Predictions of a model fitted to DFT for materials that may not exist (not first-principles results):

When lithium digermanate (Li₂Ge₂O₅) (Ccc2, No. 37) (at 300 K) is calculated with ML-r²SCAN, the isotopically pure lattice thermal conductivity is 8.8 W/(m K). When K₆I₂Br₂O (R3̄c, No. 167) (temperature: 300) is calculated with ML-r²SCAN, the mean lattice thermal conductivity with one isotope of each element at 300 K by the Boltzmann equation in r2SCAN is 0.54 W/(m K). When SrLuZrAl₁₂BO₂₄ (C2, No. 5) (at 300 K) is calculated with ML-r²SCAN, the isotopically pure lattice thermal conductivity is 4.3 W/(m K). When Ce2Sn2O7 (P21) (at 300 K) is calculated with ML-r²SCAN, the isotopically pure lattice thermal conductivity is 2.35 W/(m K). We ran ML-r2SCAN+rVV10 on RaIn2Te4 (P-1) (at 300 K) and found that its isotopically pure lattice thermal conductivity is 0.70 W/(m K). We ran ML-r²SCAN on CaPa₂Se₂S₄ (C2/m, No. 12) (temperature: 300) and found that its mean lattice thermal conductivity with one isotope of each element at 300 K by the Boltzmann equation in r2SCAN is 3.7 W/(m K). We ran ML-r2SCAN+U on GeSe₆O₁₃ (R3̄, No. 148) (at 300 K) and found that its isotopically pure lattice thermal conductivity is 2.20 W/(m K). When alpha-La₂W₂O₉ (at 300 K) is calculated with ML-r²SCAN, the isotopically pure lattice thermal conductivity is 1.83 W/(m K). When vanadium pentoxide (V₂O₅) (Pmmn, No. 59) (temperature: 300) is calculated with ML-r²SCAN, the mean lattice thermal conductivity with one isotope of each element at 300 K by the Boltzmann equation in r2SCAN is 6.4 W/(m K). We ran ML-r²SCAN on Cu₂GaAlS₄ (I4̄, No. 82) (temperature: 300) and found that its mean lattice thermal conductivity with one isotope of each element at 300 K by the Boltzmann equation in r2SCAN is 8.4 W/(m K). We ran ML-r2SCAN+rVV10 on Ca₉Zn₃SbP₇ (C2/c, No. 15) (at 300 K) and found that its isotopically pure lattice thermal conductivity is 2.13 W/(m K). We ran ML-r²SCAN on Al₃CoSiO₈ (P321, No. 150) and found that its mean lattice thermal conductivity with one isotope of each element at 300 K by the Boltzmann equation in r2SCAN is 29.6 W/(m K). We ran ML-r²SCAN on Th(PO₄)F (C2/m, No. 12) (at 300 K) and found that its isotopically pure lattice thermal conductivity is 2.76 W/(m K). We ran ML-r2SCAN+rVV10 on CsCuIBr₆ (P1, No. 1) (at 300 K) and found that its isotopically pure lattice thermal conductivity is 0.305 W/(m K). We ran ML-r²SCAN on HfMg₂Nb₄As₂O₁₅ (P1̄, No. 2) (at 300 K) and found that its isotopically pure lattice thermal conductivity is 3.6 W/(m K). When Ag2ZnSiTe3S (Cm) (at 300 K) is calculated with ML-r2SCAN+rVV10, the isotopically pure lattice thermal conductivity is 0.83 W/(m K). When RbLi₉In₄O₁₀ (P3₁21, No. 152) (at 300 K) is calculated with ML-r²SCAN, the isotopically pure lattice thermal conductivity is 2.87 W/(m K). When CdZnGa₄S₈ (P4̄, No. 81) is calculated with ML-r2SCAN+rVV10, the mean lattice thermal conductivity with one isotope of each element at 300 K by the Boltzmann equation in r2SCAN is 8.2 W/(m K). We ran ML-r²SCAN on niobium oxyphosphate (NbO(PO₄)) (P2₁2₁2₁, No. 19) (at 300 K) and found that its isotopically pure lattice thermal conductivity is 3.5 W/(m K). We ran ML-r2SCAN+rVV10 on Li₄Sm₄Te₇S (R3̄m, No. 166) (at 300 K) and found that its isotopically pure lattice thermal conductivity is 1.35 W/(m K). We ran ML-r²SCAN on BaBi6O4(PO4)4 (P-1) (at 300 K) and found that its isotopically pure lattice thermal conductivity is 1.06 W/(m K). We ran ML-r²SCAN on Rb₂GaAlSn₄ (Pbcn, No. 60) and found that its mean lattice thermal conductivity with one isotope of each element at 300 K by the Boltzmann equation in r2SCAN is 1.03 W/(m K). When Li3Be3SbP2 (C2/m) (at 300 K) is calculated with ML-r2SCAN+rVV10, the isotopically pure lattice thermal conductivity is 5.1 W/(m K). When GeSbTe3 (R-3) (temperature: 300) is calculated with ML-r2SCAN+rVV10, the mean lattice thermal conductivity with one isotope of each element at 300 K by the Boltzmann equation in r2SCAN is 1.70 W/(m K). When SrZr₃O₇ (C222, No. 21) (at 300 K) is calculated with ML-r2SCAN+U, the isotopically pure lattice thermal conductivity is 2.90 W/(m K). We ran ML-r²SCAN on MgTeSe4 (Pbcn) and found that its mean lattice thermal conductivity with one isotope of each element at 300 K by the Boltzmann equation in r2SCAN is 1.68 W/(m K). We ran ML-r2SCAN+rVV10 on Bi₂O₂IBr (Pmma, No. 51) (temperature: 300) and found that its mean lattice thermal conductivity with one isotope of each element at 300 K by the Boltzmann equation in r2SCAN is 2.57 W/(m K). We ran ML-r²SCAN on Y₇RhW₄O₂₄ (C2, No. 5) (at 300 K) and found that its isotopically pure lattice thermal conductivity is 3.08 W/(m K). We ran ML-r2SCAN+U on K₂Mg₂Ni₃BF₁₇ (P1, No. 1) (at 300 K) and found that its isotopically pure lattice thermal conductivity is 1.34 W/(m K). When BaCaMnTe3 (Cmcm) is calculated with ML-r²SCAN, the mean lattice thermal conductivity with one isotope of each element at 300 K by the Boltzmann equation in r2SCAN is 1.23 W/(m K). We ran ML-r²SCAN on lanthanum oxyfluoride (LaOF) (R3̄m, No. 166) (at 300 K) and found that its isotopically pure lattice thermal conductivity is 6.9 W/(m K). When H₁₀C₁₄N (Immm, No. 71) (temperature: 300) is calculated with ML-r2SCAN+rVV10, the mean lattice thermal conductivity with one isotope of each element at 300 K by the Boltzmann equation in r2SCAN is 4.4 W/(m K).